cubic barium platinum silicide (BaPtSi₃) [No. 221] / ML-r2SCAN meta-GGA / C12 67 GPa
rhombohedral hafnium zirconium tantalum carbide (HfZr₃Ta₁₂C₁₁) [No. 160] / ML-r2SCAN meta-GGA / C12 133 GPa
Sr2Al3Sn4Pd8Au2 [R3m] / ML-r2SCAN meta-GGA / C12 78 GPa
cubic Ba-Er-Co-Ru compound Ba₄Er₁₂Co₃Ru₉ [No. 217] / ML-r2SCAN meta-GGA / C12 40 GPa
tetragonal Cr2 Eu1 La1 O12 Rh2 [No. 102] / ML-r2SCAN meta-GGA / C12 170 GPa
monoclinic Co-Pd-Ga compound CoPd₆Ga [No. 12] / ML-r2SCAN meta-GGA / C12 152 GPa
orthorhombic As1 S4 Y5 [No. 44] / ML-r2SCAN meta-GGA / C12 36 GPa
orthorhombic lanthanum titanium phosphide (La₂TiP) [No. 63] / ML-r2SCAN+rVV10 / C12 35 GPa
trigonal Au-Zn-Al compound Au₃Zn₂Al [No. 164] / ML-r2SCAN meta-GGA / C12 122 GPa
Sn2O [P-31m] / ML-r2SCAN meta-GGA / C12 33 GPa
orthorhombic Mg-Ni-Sn compound Mg₈NiSn₂ [No. 71] / ML-r2SCAN meta-GGA / C12 32 GPa
TiNb2 [P-3m1] / ML-r2SCAN meta-GGA / C12 134 GPa
hexagonal zirconium iron zinc silicide (Zr₃FeZn₃Si₂) [No. 189] / ML-r2SCAN meta-GGA / C12 69 GPa
Sc3Co2Ge3 [Cmcm] / ML-r2SCAN meta-GGA / C12 74 GPa
triclinic beryllium gold fluoride (BeAuF₅) [No. 2] / ML-r2SCAN meta-GGA / C12 13 GPa
monoclinic Ca1 Mg1 O7 P2 [No. 5] / ML-PBEsol+U / C12 56 GPa
SrLa2TiP4 [Cmcm] / ML-r2SCAN meta-GGA / C12 37 GPa
Y3Ni2Cu [P4/mmm] / ML-r2SCAN meta-GGA / C12 61 GPa
trigonal hafnium osmium aluminum carbide (Hf₃OsAl₂C₂) [No. 156] / ML-r2SCAN meta-GGA / C12 93 GPa
Sr2Pt4AgMg3 [P-4m2] / ML-r2SCAN meta-GGA / C12 56 GPa
rhombohedral Br12 Co1 Ge7 [No. 148] / ML-r2SCAN+rVV10 / C12 9 GPa
tetragonal cesium lithium bromide (CsLiBr₂) [No. 129] / ML-r2SCAN+rVV10 / C12 12 GPa
trigonal Sc-Zr-Tc compound ScZrTc₄ [No. 164] / ML-r2SCAN meta-GGA / C12 195 GPa
Ca2YC6 [C2/m] / ML-r2SCAN meta-GGA / C12 40 GPa